These calculated values have been blurred a little, so none is exact

approximate HSE06 hybrid DFT predicts that the O_{As}-V_{Al} complex in B3 aluminum arsenide has a charge-state transition level (−/2−) referenced to the VBM of 0.98 eV.
approximate HSE06 hybrid DFT gives the S_{P}-H_{i} complex in ZB indium phosphide a charge-state transition level (2+/0) referenced to the VBM of 0.86 eV.
approximate HSE06 hybrid DFT gives the Cl_{C}-V_{C} complex in 4H-silicon carbide (remark: Cl_C–v_C(+5) may not be converged; Cl_C–v_C(+4) may not be converged) a charge-state transition level (5+/4+) referenced to the VBM of 0.44 eV.
approximate HSE06 hybrid DFT gives Nb on Hf's site next to interstitial N in monoclinic HfO2 (P21/c) (remark: Nb_Hf–N_i can rearrange into a lower defect) a charge-state transition level (4+/3+) referenced to the VBM of 1.18 eV.
approximate HSE06 hybrid DFT gives the Ca_{La}-N_{O} complex in rhombohedral lanthanum aluminate (R-3c) a charge-state transition level (−/2−) referenced to the VBM of 1.7 eV.
approximate HSE06 hybrid DFT predicts that the Mg_{Sc}-V_{Sc} complex in cubic scandium oxide (Ia-3) (remark: Mg_Sc–v_Sc(+2) can rearrange into a lower defect; the host may rearrange around Mg_Sc–v_Sc(+2); Mg_Sc–v_Sc(+1) can rearrange into a lower defect; the host may rearrange around Mg_Sc–v_Sc(+1)) has a charge-state transition level (2+/+) referenced to the VBM of 0.23 eV.
approximate HSE06 hybrid DFT predicts that the Al_{Si}-N_{O} complex in quartz (silica) (P3221) has a charge-state transition level (+/0) referenced to the VBM of 1.22 eV.
approximate HSE06 hybrid DFT predicts that the C_{O}-Sc_{Zr} complex in monoclinic zirconia (P21/c) (remark: C_O–Sc_Zr(+3) has rearranged away from the named sites) has a charge-state transition level (5+/3+) referenced to the VBM of 2.61 eV.
approximate HSE06 hybrid DFT predicts that Sn on Ga's site next to a vacancy of Ga in zinc-blende GaAs (F-43m) (remark: Sn_Ga–v_Ga can rearrange into a lower defect) has a charge-state transition level (−/2−) referenced to the VBM of 0.7 eV.
approximate HSE06 hybrid DFT gives the Ge_{C}-V_{C} complex in diamond (carbon) a charge-state transition level (+/0) referenced to the VBM of 0.21 eV.
approximate HSE06 hybrid DFT predicts that a vacancy of Se next to a vacancy of Se in zinc-blende ZnSe (F-43m) has a charge-state transition level (2+/0) referenced to the VBM of 1.62 eV.
approximate HSE06 hybrid DFT predicts that the Sc_{Ga}-Ga_{i} complex in hexagonal gallium nitride (remark: Sc_Ga–Ga_i(+3) has rearranged away from the named sites; Sc_Ga–Ga_i(+1) has rearranged away from the named sites) has a charge-state transition level (3+/+) referenced to the VBM of 2.67 eV.